{"compound": "tetragonal VTaC2", "space_group": "P4/mmm, no. 123", "system": "Ta–V antisite pair, charge: 0", "method": "ML-DFT-r2SCAN", "formation energy of a close antisite pair [eV]": 0.0}